* Sn (100) on a CaF$_{2}$ (110) substrate: ML-r2SCAN+rVV10 (remark: this method failed a lab check) work of separation 0.3 J m-2
* Sn$_{3}$Hf on an amorphous ZrO$_{2}$ substrate: ML-r2SCAN meta-GGA (remark: a learned potential made the glass; this method failed a lab check) Φ$_{m}$,eff 4.0 eV
* Sr$_{5}$Nb$_{4}$O$_{15}$ in P-3m1, no. 164, strontium vacancy migration, ion charge: 2, path: the easiest: ML-HSE06 on a learned potential's paths migration energy barrier 0.7 eV
* ScPd9Sb2 in P4/mmm, (110) surface: ML-r2SCAN meta-GGA surface formation energy 1.4 J m-2
* MgCdTe$_{2}$ in Cm, no. 8, point defect Ir$_{Mg}$: ML-HSE06 hybrid DFT (remark: further charges may be stable) ε(0/-) − E$_{v}$ 1.6 eV
* Ca$_{5}$PtIn$_{2}$ in I4/mcm, no. 140: ML-r2SCAN meta-GGA estimated band-gap energy 0.0 eV
* Sc$_{3}$AlN in Cmcm, no. 63, neutral point defect V$_{Al}$, Al-rich: ML-r2SCAN meta-GGA formation energy E$_{f}$ 2.7 eV
* tetragonal Ga₃HfLa₃Pd₁₄Ti in P4mm: ML-r2SCAN meta-GGA intraband plasma frequency 3.1 eV
* Y$_{5}$CuKSb in Fmmm, no. 69: ML-DFT (PBEsol) shear modulus G 20 GPa
* Ca$_{2}$HfO$_{4}$ in Pbam, no. 55, point defect Tm$_{Ca}$, growth conditions giving the lowest defect formation energy: ML-r2SCAN with HSE06 band edges (remark: further charges may be stable) defect formation energy at mid-gap -1.5 eV
* La$_{2}$PtAuBi$_{2}$ in P-3m1, no. 164: ML-r2SCAN meta-GGA shear modulus G 29 GPa
* InAlSb (In fraction 0.875)/InSb heterostructure, pseudomorphic on In$_{0.625}$Ga$_{0.375}$As$_{0.5}$Sb$_{0.5}$(001): ML-HSE06 + SOC (remark: this method failed a lab check) CBO (InSb − In$_{0.875}$Al$_{0.125}$Sb) -0.1 eV